Estimates, from a fitted model

Columns: ML-estimated volume modulus [gigapascals]; ML-estimated Debye temperature θ_D [K]; ML-estimated volume per atom [Å³ per atom]; ML-estimated shear modulus [gigapascals]
Mn₂.₆₆Fe₀.₃₄Ge₀.₅P₀.₅: 116 421 12.59 72
TbSmO₃: 150 398 14.54 71
C2/c CoFe(SiO₃)₂: 123 549 10.63 59
ZrCd: 89 261 21.5 37
TiCuO₃: 90 451 10.98 51
CuBrF: 22.7 194 18.45 13
CrCsO8Te3: 34.0 244 17.01 22
LuGaO₃: 187 462 11.96 80
TiS₅: 23.0 251 20.9 15
Zr₁.₀₇₅₅Pt₁.₇₄₄Ni₀.₁₅₁₇Ge₀.₀₂₈₈: 210 269 16.91 75
BPd: 209 374 10.32 72
Mg₀.₂₇Fe₂.₇₃O₄: 183 555 10.48 64
Ni₁.₁₁Mg₀.₈₉GeO₄: 164 609 10.26 80
V₀.₈₇₃La₀.₀₉₇Sb₂: 86 272 21.6 46
PtTaFeSn: 190 220 15.96 50
Rb₃As₅Se₁₁: 15.5 152 29.7 9
CaSi₂Au₄: 115 208 18.12 34
Ca₇Nb₄O₁₉: 109 491 13.13 58
LiY₀.₉₉₅Cr₀.₀₀₅SiO₄: 122 605 11.67 61
AgOs4: 301 371 14.64 160
YIO: 37.8 223 24.0 24
P6̄m2 AuCeGa: 81 206 22.3 34
K(RuAs₃)₄: 118 334 18.60 62
TmAlO3: 211 602 9.98 120